Estimates, from a fitted model

# ML-estimated forbidden gap [eV]; ML-estimated volume per atom [Å³]
BaV₂SO₈, 1.94, 13.32
Ba0.95Sb0.05Cr2Se4, 1.06, 23.7
K₀.₉₆Rb₀.₀₄NaNdTaO₅, 4.59, 15.20
Li0.1Ni0.9O, 3.82, 9.08
KEuSe2, 1.49, 29.5
Ag1.2Li0.8MoO4, 3.27, 13.39
YRb₃As₂O₈ (No. 15), 5.30, 17.12
R-3m Na0.97Li0.03YbS2, 2.65, 21.8
In₀.₈Ga₀.₂CuSe₂, 1.10, 23.8
Sr₅HfTiN₆, 1.97, 17.75
Sr11.75Ba0.25Al14O33, 6.06, 14.63
Ba2GeSe0.87S3.13, 2.86, 27.9
SeI, 1.73, 35.6
K2Cd3(SnS4)2, 2.49, 27.0
SiH6BF4Cs3, 6.05, 16.98
Hg₀.₂₅Cd₀.₇₅Se, 0.94, 28.3
RbTeCd2SbSe3, 1.56, 31.4
RbLa₀.₄Pr₀.₆S₂, 3.52, 30.0
Ca₂LiReO₆, 2.47, 11.39
LiZnPSe₄, 2.42, 23.9
KScHfS₄ (No. 74), 2.04, 24.6
NaLaSiSeTe3, 1.92, 31.4
CrVMo₂O₈, 0.95, 10.62
Ag₂S₀.₅Se₀.₅, 0.58, 19.83
RbCl0.9I0.1, 7.40, 37.5
Ba₁.₈₁₂H₂.₆₁₈Br₀.₂₅Cl₀.₇₅, 3.17, 21.3
Ge0.83Nb0.17S2, 2.35, 25.0
NaSrBSe₃ (No. 62), 2.88, 25.4
Pnma CaGaNaSe3, 2.79, 25.6
GaSbO₂.₄S₁.₆, 3.02, 19.26
Ge(TiO₃)₂, 3.18, 10.37
V₁.₂₆Nb₀.₇₄O₄, 0.93, 10.58